Neural-network predictions for materials that may not exist:

Crystal	Space group	Functional	Refractive index nc at 589 nm
K3Rb4Li2Ce3Br18	Cmm2	ML-r²SCAN+U shifted to the HSE06 gap	1.66
tetragonal barium calcium zinc nitride (BaCaZnN₂)	I4mm	ML-r²SCAN shifted to the HSE06 gap	3.15